Estimated by a model fitted to DFT

At the surrogate r2SCAN level, interstitially diffusing As in charge state +3 in SiC (F-43m) (3C) shows a kinetic barrier to long-range diffusion of 3.3 eV.